These calculated values have been blurred a little, so none is exact.

System: interstitial In diffusion in zinc-blende boron nitride (q = +1); functional: approximate r²SCAN; 3D migration barrier: 6.2 eV.
Modelling Mg in place of Ge or Si at the interface of Ge on Si(111) (1.95×10¹⁴ per cm²) with approximate r²SCAN, one finds that the energy of the substitutional solute deep inside the Si region, relative to the primary interface site is about 0.97 eV.
Based on approximate HSE06 (VASP, unrelaxed, k points: 2), the electron injection barrier shift for sample 26 of the contact of amorphous Ti₀.₅₀Si₀.₅₀ on silicon with Si replaced by B at plane 4, site 1 (4 Si neighbours) is estimated at about 0.72 eV.
Within approximate r²SCAN, the E(Ge site, 2nd Si₀.₅Ge₀.₅ atomic layer) − E(main interface site) for an interfacial Al_Ge or Al_Si defect in the Si₀.₅Ge₀.₅/Si(111) heterostructure (1.95×10¹⁴/cm²) (remark: the alloy is an ordered stand-in) comes to 0.03 eV.
The approximate HSE06 number for the E_b for neutral pair from neutral constituents (positive if bound) of a complex of F on the O site and a Si vacancy in zircon-type ZrSiO₄ (remark: F_O–v_Si can rearrange into a lower defect; v_Si(0) can rearrange into a lower defect; the host may rearrange around v_Si(0); v_Si can rearrange into a lower defect) is 5.85 eV.
For Mg on C's site next to Sn on C's site in C (Fd-3m), the E_b for neutral pair from neutral constituents (positive if bound) at the approximate HSE06 level of theory is 5.71 eV.
With exchange and correlation described by approximate HSE06+SOC, the valence band offset (GaP₀.₆₂₅Sb₀.₃₇₅ relative to In₀.₁₈₇₅Ga₀.₈₁₂₅As₀.₄₃₇₅P₀.₅₆₂₅) for the interface of GaPSb (Sb content 37.5%) with In₀.₁₈₇₅Ga₀.₈₁₂₅As₀.₄₃₇₅P₀.₅₆₂₅, (001) orientation, at the in-plane lattice constant of In₀.₄₃₇₅Al₀.₅₆₂₅P is 0.7 eV.
With approximate r²SCAN, the impurity segregation energy (interface minus bulk In₀.₅Ga₀.₅P) for a substitutional Cd impurity (Ga or In site) at the In₀.₅Ga₀.₅P/GaAs(001) interface (0.78×10¹⁴/cm²) is about -0.17 eV.
The short answer is that the approximate r2SCAN+rVV10 ideal work of separation for I4̄2d CuAlTe₂(001) on top of I4₁/amd ZrSiO₄(110) is about 0.2 J/m2.
